Predictions of a model fitted to DFT for known or invented materials (not first-principles results):

ML-RPBE run on Ni15Cu4Ga (115) surface (P4/mmm) finished: ΔE_ads(CH3) at the RPBE level = 0.70 eV
an ML model of the study of adsorption in HSE06+D4 (starting from r2SCAN's structures) run on CaCu2P4 (101) surface (Fddd) finished: HSE06-D4 adsorption energy of CH3 = 0.20 eV
an ML model of the study of adsorption in HSE06 (starting from r2SCAN+rVV10's structures) run on RbRe3As2 (C2/m), (10-1) surface finished: CO adsorption energy (HSE06) = -1.16 eV
ML-RPBE run on Pd13Zn3 (111) surface (Amm2) finished: adsorption energy of atomic hydrogen at the GGA-RPBE level = -0.44 eV
ML-r²SCAN run on LuFeC (P42/mmc), (116) surface finished: E_ads(S) from r2SCAN = -3.05 eV
an ML model of the study of adsorption in HSE06 (starting from r2SCAN's structures) run on NiSn (P213), (100) surface finished: CO adsorption energy (HSE06) = -1.28 eV
an ML model of the study of adsorption in HSE06 (starting from r2SCAN's structures) run on K3Nb3Pb4O13 (0001) surface (P-3c1) finished: E_ads(S) from HSE06 = 1.27 eV
ML-RPBE run on NiSc4N3 (001) surface (P4mm) finished: adsorption energy of atomic oxygen at the GGA-RPBE level = -1.02 eV
ML-RPBE run on Mn2BiN (10-11) surface (R-3m) finished: ΔE_ads(OH) at the RPBE level = -0.42 eV
ML-r²SCAN run on Ni3Pt6AlSn2Se6 (11-20) surface (P-62m) finished: E_ads(H) from r2SCAN = -0.61 eV
ML-r²SCAN run on MgCdS2 (112) surface (P-4m2) finished: r²SCAN adsorption energy of OOH = 3.91 eV
ML-RPBE run on SrPdIr4 (001) surface (Pmma) finished: adsorption energy of atomic nitrogen at the GGA-RPBE level = 0.48 eV